According to ML-r²SCAN+rVV10, SrGa₄Se₇ (Pmn2₁) (remark: without LO-TO splitting) has a maximum zone-center phonon frequency (no LO-TO splitting) of 298 1/cm. At the ML-r²SCAN+rVV10 with HSE06 band edges level, the Cu₃Al(001) [Pmmn]/Ba₂ZnBi₂(110) [Ibam] interface (remark: this method failed a lab check) shows a Schottky barrier Φn of 0.22 eV. According to ML-r²SCAN, Mg4CoPt (C2/m) has a B0 of 67 GPa. At the ML-r²SCAN+rVV10 level, SrAgIn (P-62m) shows a shear elastic modulus of 19.6 GPa. At the ML-r²SCAN+rVV10 level, the (10-10) surface plane of CuHg₂InTe₄ (P3m1) shows a surface energy σ of 0.32 J m-2. According to ML-r²SCAN, barium gadolinium niobate (P2₁/c) has an electron effective mass of 0.77 m0. According to ML-r²SCAN+rVV10 with HSE06 band edges, a K₂Pt(111) [Fm-3m]/Ca₃SiO(110) [Pnma] heterostructure has a valence band step from Ca₃SiO to K₂Pt of -1.96 eV. At the ML-HSE06 + spin-orbit coupling level, the junction between GaAsSb (Sb content 81.25%) and InGaAs (In content 75%) (substrate: AlAs₀.₂₅Sb₀.₇₅(110)) (remark: this method failed a lab check) shows a valence band step from In₀.₇₅Ga₀.₂₅As to GaAs₀.₁₈₇₅Sb₀.₈₁₂₅ of 0.52 eV. At the ML-r²SCAN level, CoPd₃Cu₄ (Im-3m) shows an estimated band-gap energy of 0.00 eV. At the ML-r²SCAN with HSE06's shift level, amorphous Zr56P18Hf14Se12 oxide (remark: a learned potential made the glass; this method failed a lab check) shows an estimated Tauc band gap of 4.99 eV. According to ML-r²SCAN+rVV10, a film of Hf(10-11) [P6₃/mmc] on ZrSe₂(0001) [P-3m1] (remark: this method failed a lab check) has a work of separation per unit area of 1.99 J m-2. At the ML-HSE06 + spin-orbit coupling level, the junction between InAlAs (In content 18.75%) and AlAsP (P content 43.75%) (substrate: GaAs(001)) (remark: this method failed a lab check) shows a valence band step from AlAs₀.₅₆₂₅P₀.₄₃₇₅ to In₀.₁₈₇₅Al₀.₈₁₂₅As of 0.34 eV. At the ML-r²SCAN level, the (102) surface plane of Pt₃Ga (I4/mcm) shows a r²SCAN adsorption energy of NH₃ of -1.12 eV. According to ML-r²SCAN+rVV10, a-Mg₂₄.₈W₆.₈Hf₄.₈Ga₃.₆O₆₀.₁ (remark: a learned potential made the glass) has a per-atom formation energy of -2.80 eV atom⁻¹. According to ML-r²SCAN+rVV10, Pnma LaYO3(100) on Pnma SnSe(100) (remark: this method failed a lab check) has a work of separation per unit area of 0.69 J m-2. At the ML-r²SCAN+rVV10 level, 1L-HfSe₂ on a VS₂ electrode shows an unrelaxed W_sep of 0.27 J m-2. According to ML-r²SCAN+rVV10 with HSE06 band edges, a SrZn₂As₂(0001) [P-3m1]/Ho₂O₂Se(0001) [P-3m1] heterostructure (remark: 4f levels left out) has a valence band step from Ho₂O₂Se to SrZn₂As₂ of 1.12 eV. According to ML-r²SCAN with HSE06 band edges, a NbH₂/Ge(111) Schottky junction (remark: this method failed a lab check) has a Schottky barrier Φn of 0.59 eV. At the ML-r²SCAN+rVV10 with HSE06 band edges level, an AgAlSe₂(101) [I-42d]/InP(110) [F-43m] heterostructure, coincidence cell 2 shows a valence band step from InP to AgAlSe₂ of -0.36 eV. According to ML-r²SCAN, Cu₈Ga₇WO₁₆ (P1) has a B0 of 95 GPa. According to ML-r²SCAN, Ti₅NbC₅ (C2/m) has a B0 of 235 GPa. According to ML-r²SCAN+rVV10 with HSE06 band edges, a CaO(100) [Fm-3m]/ZnP₂(001) [P4₃2₁2] heterostructure has a valence band step from ZnP₂ to CaO of -1.62 eV. At the ML model of a dielectric-dependent hybrid + spin-orbit coupling level, the junction between K₀.₅Na₀.₅Nb₀.₇₅Sb₀.₂₅O₃ and AgNb₀.₂₅Sb₀.₇₅O₃ (substrate: KNbO₃(001)) (remark: this method failed a lab check) shows a conduction band step from K₀.₅Na₀.₅Nb₀.₇₅Sb₀.₂₅O₃ to AgNb₀.₂₅Sb₀.₇₅O₃ of -0.64 eV. According to ML-r²SCAN+rVV10, PaZr₂ (P-6m2) has an enthalpy of formation of 0.07 eV atom⁻¹. At the ML-r²SCAN level, GaSnNbO₆ (P2) shows an electron effective mass of 1.01 m0. According to ML-r²SCAN+rVV10 with HSE06 band edges, monolayer phosphorene on VTe2 (remark: this method failed a lab check) has a Schottky barrier Φn of 0.96 eV. At the ML-r²SCAN level, the (100) surface of TiPdPt (Pnma) shows a surface energy σ of 1.93 J m-2. At the ML-r²SCAN level, Zn₂Ti₃O₈ (C2/m) (remark: without LO-TO splitting) shows a maximum zone-center phonon frequency (no LO-TO splitting) of 717 1/cm. At the ML-r²SCAN with HSE06's shift level, iron-tantalum-phosphorus metallic glass (61 at.% Fe, 32 at.% Ta and 7 at.% P) (remark: a learned potential made the glass; this method failed a lab check) shows an estimated Tauc band gap of 3.22 eV. At the ML-r²SCAN+rVV10 level, MgHg2Mn2Te5 (P6322) (remark: without LO-TO splitting) shows a maximum zone-center phonon frequency (no LO-TO splitting) of 229 1/cm. According to ML-r²SCAN, amorphous zirconium-lithium-nitrogen (43 at.% Zr, 21 at.% Li and 36 at.% N) (remark: a learned potential made the glass; the modulus is about 15% above a fully relaxed glass's) has a Young's modulus of 127 GPa. At the ML-r²SCAN level, Sc3InO6 (Cmc21) shows a low-frequency dielectric constant of 22.5.